Machine-learning estimates, not calculations

At the ML-estimated r²SCAN+rVV10 level, Cr3C2(001)/W2B(001) shows a work of separation per unit area of 6.5 J/m².
According to ML-estimated r²SCAN+rVV10, VNi3(001)/Ti5Se4(110) has a work of separation per unit area of 2.3 J/m².